| Compound | Theory | Interface energy [J/m²] |
|---|---|---|
| Ni2Ge on SiGe(001) | ML-r2SCAN | 0.74 |
| Au2Bi/CdZnTe2(110) Schottky contact | ML-r2SCAN | 0.39 |
| TiPt3/CdZnTe2(110) Schottky contact | ML-r2SCAN | 0.98 |
| Sc3Si5/3C-SiC(110) Schottky contact | ML-r2SCAN | 1.88 |
| ZrNi3 on GaAs(001) | ML-r2SCAN | 0.79 |
| Pt3Pb on In2AsP(110) | ML-r2SCAN | -0.43 |
| CrP2 on SiGe(110) | ML-r2SCAN | 1.28 |
| ScNiGa2 on Si(001), with segregated H | ML-r2SCAN | 0.73 |